# Estimates from a network trained on simulations for materials that may not exist

We ran ML-r2SCAN meta-GGA on V₁₅Zn₂SnPtAu₅ [P6̄m2, #187] and found that its plasma frequency is 1.73 eV.

We ran ML-r2SCAN meta-GGA on Ni₂BiS [P6̄m2, #187] and found that its plasma frequency is 4.75 eV.

We ran ML-r2SCAN meta-GGA on Au₂Zn₂As [I4/mmm, #139] and found that its plasma frequency is 6.64 eV.

We ran ML-r2SCAN meta-GGA on BaFe₂Sb₉ [P6/mmm, #191] and found that its plasma frequency is 1.91 eV.

When MoPd₂Si₃ [Pmc2₁, #26] is calculated with ML-r2SCAN meta-GGA, the plasma frequency is 3.46 eV.

When ScNi₂₇Si₂₆ [Pm3̄m, #221] is calculated with ML-r2SCAN meta-GGA, the plasma frequency is 3.77 eV.

We ran ML-r2SCAN meta-GGA on SrZn₇Bi₂P₂ [C2/m, #12] and found that its plasma frequency is 2.79 eV.

We ran ML-r2SCAN meta-GGA on MnCo3Ge2 [P-3m1] and found that its plasma frequency is 4.42 eV.

When Sr₄Al₃Hg₄F₃₀ [Imm2, #44] is calculated with ML-r2SCAN meta-GGA, the plasma frequency is 0.40 eV.

We ran ML-r2SCAN meta-GGA on Ca₈Pd₂Pt [Cm, #8] and found that its plasma frequency is 2.49 eV.

We ran ML-r2SCAN meta-GGA on Ti4Rh2In5 [Pmmm] and found that its plasma frequency is 2.21 eV.

When BaIr2Zn2 [I4/mmm] is calculated with ML-r2SCAN meta-GGA, the plasma frequency is 2.21 eV.

When Ca2LaGa2Sn6GePd2 [C2/m] is calculated with ML-r2SCAN meta-GGA, the plasma frequency is 3.60 eV.

We ran ML-r2SCAN meta-GGA on ordered YPt₂Sn₁.₅Si₀.₅ [P4̄m2, #115] and found that its plasma frequency is 4.63 eV.

We ran ML-r2SCAN meta-GGA on Zn4In2Ga2Pd5 [R3] and found that its plasma frequency is 4.99 eV.

When Pd3Pb2Te2 [Pmmn] is calculated with ML-r2SCAN meta-GGA, the plasma frequency is 2.98 eV.